ML-r2SCAN gives Fe3Si on Ge(111) an interface energy of 1.91 J/m². ML-r2SCAN gives ErSb on Si(111) an interface energy of 0.72 J/m². ML-r2SCAN gives the TiB/Si (001) interface, with segregated Ca an interface energy of 1.07 J/m². ML-r2SCAN gives the ScIr₂/Si (001) interface, with segregated Te an interface energy of -0.13 J/m². ML-r2SCAN gives the ScPd₂Ga/InGaP₂ (110) interface an interface energy of 0.36 J/m². ML-r2SCAN predicts that HfGe on GaN(000-1) has an interface energy of 0.53 J/m². ML-r2SCAN gives the CaAg/CdZnTe₂ (001) interface an interface energy of -1.76 J/m². ML-r2SCAN predicts that the NbB₂/Si (001) interface has an interface energy of 1.51 J/m². ML-r2SCAN gives the TiS/4H-SiC (0001) interface an interface energy of 1.65 J/m². ML-r2SCAN gives PdTe2 on ZnO(000-1) an interface energy of 1.10 J/m². ML-r2SCAN predicts that the Pt₃Pb/Si (001) interface has an interface energy of -2.21 J/m². ML-r2SCAN gives the PdTe₂/InAlP₂ (110) interface an interface energy of 0.58 J/m². ML-r2SCAN gives V2AlC on AlAs(110) an interface energy of 1.18 J/m². ML-r2SCAN gives RuGa on InGaAs2(110) an interface energy of 0.80 J/m². ML-r2SCAN predicts that the PdSn/ZnO (101̄0) interface has an interface energy of 1.25 J/m². ML-r2SCAN gives the VAu₂/Ge (110) interface an interface energy of 0.72 J/m². ML-r2SCAN predicts that Hf2Cu on H-terminated diamond(111) has an interface energy of 0.79 J/m². ML-r2SCAN gives the NbSn₂/CdZnTe₂ (110) interface an interface energy of 0.84 J/m². ML-r2SCAN gives the NbGe₂/BeTe (001) interface an interface energy of 1.23 J/m². ML-r2SCAN gives the PdTe/4H-SiC (0001̄) interface an interface energy of 1.17 J/m². ML-r2SCAN gives the WB₂/c-BN (001) interface an interface energy of 4.51 J/m². ML-r2SCAN predicts that the YIn/Ge (001) interface has an interface energy of -0.58 J/m². ML-r2SCAN gives the Yb/AlGaAs₂ (001) interface an interface energy of -2.26 J/m². ML-r2SCAN gives the WSi₂/InAlAs₂ (001) interface an interface energy of 2.03 J/m².